Please note that all values here are machine-learned estimates of the indicated method's results, not actual calculations or measurements. Some random noise has been added.

With surrogate r2SCAN, the segregation energy (energy change on moving the dopant from inside the semiconductor to its most stable interface site) for substitutional Bi on the Si site where amorphous In0.9P0.1O1.6 meets Si(001) (remark: an idealized interface; a learned potential made the glass) is -0.3 eV.
The surrogate r2SCAN+rVV10 result for the relaxed work of adhesion of Tl(0001) on rock salt-type TaC(001) with H at a dose of 6.0e14 cm^-2 trapped beneath the film (remark: this method has passed no lab check, and failed one on pairs that react) is 1.4 J/m2.
For the Sc interstitial next to In at a site normally held by Si in ZrSiO4, we find the surrogate HSE06 neutral complex binding energy to be 7.37 eV.
For the defect-pair binding energy of Nb substituting for Si and Bi on the Si sublattice on neighbouring sites in 3C-SiC (remark: all defects neutral), surrogate HSE06 yields about 0.47 eV.
Within surrogate HSE06, the neutral complex binding energy for SiGe (F-43m) containing substitutional vanadium on the Ge site and a single Mn atom replacing Ge as nearest neighbours comes to 1.5 eV.
At the surrogate r2SCAN level, the segregation energy (energy change on moving the dopant from inside the semiconductor to its most stable interface site) for the V3Sn (relaxed from COD 1540204)/Si(111) heterointerface hosting the Ni_i defect (remark: an idealized interface) is -2.0 eV.
